Surrogate-model predictions

Calculations on a complex of substitutional aluminum on the hafnium sublattice and a N_i interstitial in polar orthorhombic HfO2 with ML-estimated HSE06 (remark: shallow levels aren't counted) yield a depth of the +1/0 level below the CBM of 3.52 eV.